Learned estimates of DFT results (not simulated directly)

formula & space group & case & method & remark & result \\
\hline
tungsten disilicide (110)–MoSSe monolayer (S side down) interface & - & - & ML-r²SCAN+rVV10 with HSE06 band edges & this method failed a lab check & n-type Schottky barrier height 0.4 eV \\
Li$_6$Ac$_5$Sc$_5$S$_{16}$ & No. 166 & - & ML-r²SCAN+rVV10 & - & G 41 GPa \\
YCrSeO$_6$ (10$\bar{1}$2) surface & No. 163 & - & ML-r²SCAN+U+rVV10 & - & ionisation energy 5.6 eV \\
Rb$_2$Li$_4$S$_3$ & No. 12 & point defect $\mathrm{V_{Rb}}$ & ML-HSE06 hybrid DFT & further charges may be stable & (0/−1) CTL above the VBM 0.5 eV \\
Cs$_3$Rb$_3$Ce$_2$Ag$_4$Cl$_{18}$ & C2/m & - & ML-r²SCAN+rVV10 & - & electron band mass 28 m_0 \\
amorphous Hf0.6Si0.4O2 on InSb & - & - & ML-r²SCAN with hybrid band edges & a learned potential made the glass; this method failed a lab check & CBO (insulator relative to the semiconductor) 3.9 eV \\
Mg2Ga2PN5 & Cm & Si on Ga's site & ML-DD-RSH-CAM & further charges may be stable & (0/−1) CTL above the VBM 4.8 eV \\
barium-iron-carbon glass (21 at.% Ba, 20 at.% Fe and 59 at.% C, ρ = 3.055 g/cm³) & - & - & ML-r²SCAN+rVV10 & a learned potential made the glass & elastic modulus (E) 172 GPa \\
Pr$_2$PdZn$_{16}$ & No. 160 & - & ML-r2SCAN meta-GGA & - & heat of formation -0.3 eV per atom \\
RbCe$_3$HgO$_7$ & No. 12 & - & ML-r²SCAN+rVV10 & without LO-TO splitting & ω$_{max}$(Γ) 661 cm-1 \\
MnAl$_2$Te$_4$ (101) surface & No. 121 & from the bulk band edges & ML-r²SCAN+rVV10 & - & ionisation energy 5.7 eV \\
Sn5Ti3O16 & Cm & - & ML-r²SCAN+U & - & estimated electronic band gap 2.5 eV \\